According to ML-r2SCAN+rVV10, a film of ThP(100) on Nb$_{3}$Al$_{2}$C(100) (remark: this method failed a lab check) has an interface separation energy of 2.5 J/m^2.
According to ML-r2SCAN+rVV10 with HSE06 band edges, a Na$_{3}$As(0001)/K$_{2}$SO$_{4}$(100) junction has a valence band discontinuity ΔE$_{v}$ (positive if higher in Na$_{3}$As) of 4.5 eV.